| Formula | Space group | System | Method | Remark | Result |
|---|---|---|---|---|---|
| AlSb₃O₆ | Cc | - | ML-r²SCANh | - | ε_inf 3.96 |
| Si7GeMo2Ru2 | I212121 | neutral Ge vacancy, Ge-rich | ML-DFT (r2SCAN) | - | defect formation energy 1.57 eV |
| a-Si₀.₀₅As₀.₂₄S₀.₇₁ | - | - | ML-r²SCAN+D3 | a learned potential made the glass | estimated electronic band gap ignoring tail states 2.26 eV |
| P-62m CaAgP(10-10) on I4/mmm Sr2TiO4(110) | - | - | ML-r²SCAN+rVV10 with HSE06 band edges | - | valence-band offset (film minus the substrate) 3.47 eV |
| β-Ga₂O₃ (001) contacted by Sc₃RuC₄ | - | - | ML-r²SCAN with HSE06 band edges | this method failed a lab check | φBn -0.14 eV |
| Sr₂Ga₂CoNiIr₂ | P1 | - | ML-DFT (r2SCAN) | - | G 33.2 GPa |
| Zn2Si2SbAs3 | C2 | at 300 K | ML-DFT (r2SCAN) | - | lattice thermal conductivity without isotope scattering 17.1 W m-1 K-1 |
| Ti2Al5Ge | P-4m2 | (112) surface | ML-RPBE | - | RPBE adsorption energy of N -1.44 eV |